crystal; space group; case; theory; remark; result
Th2TeSe3Br3Cl; P-1; -; ML-r2SCAN+rVV10; -; CBM effective mass 1.74 m_e
Pb4TiGe3O12; R3m; 300 K; ML-r²SCAN; -; monoisotopic lattice thermal conductivity 2.21 W/(m K)
Hg in Ag at 500 K; -; -; ML-r²SCAN; -; free energy of solute segregation to grain boundaries -0.14 eV
amorphous La-Hf-Ge-O (cation ratio La:Hf:Ge = 62:32:6); -; -; ML-r2SCAN+rVV10; a learned potential made the glass; material density 7.09 g cm⁻³
amorphous SiO2/HfO2 gate stack with 75% Sc–25% C oxide dipole layer; -; -; ML-r²SCAN; "a learned potential made the glass; this method failed a lab check; the HfO2 is largely crystalline"; ΔVt -0.178 V
MgF2(100) (P42/mnm) on RbO(011) (Immm), fit 2; -; -; ML-r2SCAN+rVV10 with HSE06 band edges; -; valence band offset (MgF2 relative to RbO) -7.18 eV
MnPt3(111) surface; Pm-3m; -; an ML model of the study of adsorption in HSE06 (starting from r2SCAN's structures); -; E_ads of CO (HSE06) -1.68 eV
Al15MoTe16; Im-3m; -; ML-r2SCAN+rVV10; -; predicted band gap 0.00 eV